Estimates, from a fitted model

For each compound: ML-estimated Vickers hardness [GPa]; ML-estimated Debye θ [K]; ML-estimated formation enthalpy [eV per atom]
HCoN2 | 6.1 506 0.13
V2GaC | 6.0 592 -0.49
Sr2MnBiRhO7 | 7.0 361 -2.1
Nb₀.₃₇Mo₃.₆₃ | 3.9 440 -0.04
Pt₀.₉₁Sn₀.₀₉ | 1.9 220 -0.11
AuMn₄Ag | 3.4 300 -0.07
trigonal Ge₃Cu₂ (P3̄m1) | 4.5 314 0.01
OsC | 20 460 0.12
tetragonal Al₁₀Co₂Ho (I4/mmm) | 5.7 499 -0.39
Sb₂Se₂.₃₅O₀.₆₅ | 1.1 185 -0.47
cubic Ti₀.₁₃W₀.₈₇C (Fm3̄m) | 30 631 -0.27
TaBr₂ | 1.6 149 -0.9
hexagonal Dy₀.₉₄Mn₀.₀₆ (P6₃/mmc) | 0.75 175 -0.03
Pb0.8Ba0.2O1.968 | 4.3 264 -1.3
Ho₂.₃NbBi₀.₇O₇ | 7.1 385 -3.2
Ga₂Br | 1.3 190 -0.56
Mo₀.₉₄W₀.₀₆C | 22 762 -0.22
K2SnP2S6 | 0.9 199 -0.78
Co₉Ge₄B₂ | 8 418 -0.25
Cr5Y3O12 | 16 629 -3.0
Zr₂.₅Ni₂Sn₀.₅ | 9 311 -0.59
Ni₁₇La₂ | 5.2 366 -0.18
FeAsTe | 6.3 420 -0.24
KPt | 1.4 156 -0.14
Co₅Ge₃ | 6.7 403 -0.20
Zr₂Ge | 10 400 -0.8
hexagonal V₀.₂₈Zr₀.₇₂Al₂ (P6/mmm) | 5.4 545 -0.50
Mn₂₅Si₉C | 9 482 -0.29
Zr₀.₇V₀.₃ | 2.9 204 -0.04
Rh₃Ce₅ | 2.1 147 -0.66
Nb₂CsPS₁₀ | 1.9 205 -0.8